# Learned estimates of DFT results

| formula | functional | remark | Young's modulus [GPa] |
|---|---|---|---|
| a-Al0.35Sr0.31Hf0.28Sc0.06O1.485 | ML-r2SCAN+rVV10 | a learned potential made the glass | 96 |
| amorphous silicon calcium oxynitride (Ca/(Si+Ca) = 0.06, N/(N+O) = 0.35) | ML-r2SCAN+rVV10 | a learned potential made the glass | 122 |
| amorphous Ge37As16Se24Te23 | ML-r2SCAN+rVV10 | a learned potential made the glass | 26.3 |
| a-Si0.48La0.27Zr0.25O1.865 | ML-r2SCAN+rVV10 | a learned potential made the glass | 84 |
| amorphous Sb39Ge5Te48S8 | ML-r2SCAN+rVV10 | a learned potential made the glass | 20.8 |
| amorphous Cu52Al42Hf6 oxide | ML-r2SCAN+rVV10 | a learned potential made the glass | 112 |
| a-Sn0.4Al0.37W0.23O2.045 | ML-r2SCAN+rVV10 | a learned potential made the glass | 106 |
| a-Si0.63C0.05O0.06H0.26 (1.943 g/cm3) | ML-r2SCAN+rVV10 | a learned potential made the glass | 66 |
| a-Ta0.83Al0.17O2.33 | ML-r2SCAN+rVV10 | a learned potential made the glass | 92 |
| a-Ge0.21Sb0.42Se0.37 | ML-r2SCAN+rVV10 | a learned potential made the glass | 27.9 |
| a-Ta0.47Si0.22O0.09H0.22 (2.384 g/cm3) | ML-r2SCAN+rVV10 | a learned potential made the glass | 180 |
| a-Ge0.14Sb0.29S0.57 | ML-r2SCAN+rVV10 | a learned potential made the glass | 19.9 |
| a-Ni0.57B0.22P0.21 | ML-DFT (r2SCAN) | a learned potential made the glass; the modulus is about 15% above a fully relaxed glass's | 142 |
| amorphous aluminum magnesium oxynitride (Mg/(Al+Mg) = 0.22, N/(N+O) = 0.45) | ML-r2SCAN+rVV10 | a learned potential made the glass | 179 |
| amorphous Ge17As5Se73S5 | ML-r2SCAN+rVV10 | a learned potential made the glass | 12.7 |
| amorphous Ti49In46W5 oxide | ML-r2SCAN+rVV10 | a learned potential made the glass | 109 |
| amorphous Co65B27Y8 oxynitride with 59% N | ML-r2SCAN+rVV10 | a learned potential made the glass | 106 |
| a-P0.53B0.47O2.03 | ML-r2SCAN+rVV10 | a learned potential made the glass | 49.2 |
| amorphous Zr0.6Ir0.1Si0.02B0.28 alloy | ML-DFT (r2SCAN) | a learned potential made the glass; the modulus is about 15% above a fully relaxed glass's | 119 |
| a-Y0.91Ga0.09O1.5 | ML-r2SCAN+rVV10 | a learned potential made the glass | 112 |
| a-Mg0.4W0.32Te0.28O1.92 | ML-r2SCAN+rVV10 | a learned potential made the glass | 56 |
| a-Ge0.66Ga0.34O1.83 | ML-r2SCAN+rVV10 | a learned potential made the glass | 60 |
| a-Si0.79Ca0.07Na0.07Y0.07O1.79 | ML-r2SCAN+rVV10 | a learned potential made the glass | 65 |
| a-Zn0.42Ge0.31W0.17Ga0.1O1.7 | ML-r2SCAN+rVV10 | a learned potential made the glass | 66 |